Estimates for ideal, clean interfaces

| crystal | method | remark | work of separation [J/m²] |
|---|---|---|---|
| YPtSb(110) (F-43m)/MnF2(100) (P42/mnm) junction | surrogate r²SCAN+rVV10 | - | 1.4 |
| Ru(0001) on Sc-ended ScB2(0001) (aluminium diboride structure) | surrogate r²SCAN+rVV10 | this method has passed no lab check, and failed one on pairs that react | 4.57 |